Estimates from a network trained on simulations for possibly hypothetical materials:

| formula | symmetry | theory | result |
|---|---|---|---|
| Ac2SbP | R32 | ML-r²SCAN | elastic constant (C44) 42 GPa |
| Rb2H20S2N26O25 | Pnma | ML-r2SCAN+rVV10 | estimated least direct gap 3.2 eV |